According to ML-HSE, a missing Zr atom (v_Zr) in ZrMoS4 (P-6m2, #187) (remark: further charges may be stable) has a charge-state transition level (0/1−) referenced to the VBM of 0.44 eV. According to ML-r²SCAN, MgGe2S5 (P-1, #2) (T = 300 K) has a κL (isotopically pure) of 3.4 W/m-K. According to ML-r2SCAN+rVV10 with HSE06 band edges, a monoclinic SrBiO3 (010)/tetragonal CuInSe2 (101) heterostructure has a valence band offset Ev(SrBiO3) − Ev(CuInSe2) of -0.41 eV. According to ML-r2SCANh, Cs2TeSe2 (Cmc21, #36) (remark: without LO-TO splitting) has a maximum zone-center phonon frequency (no LO-TO splitting) of 210 cm⁻¹. At the ML-r²SCAN level, Ca2PdGe3 (Fmmm, #69) shows a plasma energy of 3.31 eV. At the ML-r2SCAN+D3 level, a-As–Se–S (28 at.% As, 17 at.% Se and 55 at.% S) (remark: a learned potential made the glass) shows a formation energy per atom of -0.01 eV atom⁻¹. According to ML-r²SCAN, a (100) slab of ThRuC2 (P41, #76) has an electron work function of 3.22 eV. According to ML-r2SCAN+rVV10, amorphous B75Si14Mg11 oxide (remark: a learned potential made the glass) has a mass density (ρ) of 2.05 g cm⁻³.